N and Ti on each other's sites in TiN2 (P6/mmm) (charge: 0) was studied in ML-r²SCAN, where its energy to exchange two nearby atoms equals 7.31 eV. Within ML-r2SCAN+U, a pair of Co_Ti and Ti_Co antisite defects in monoclinic CoTi2O2(AsO4)2 (P2_1/c) (charge: 0) is found to have an energy to exchange two nearby atoms of 1.44 eV.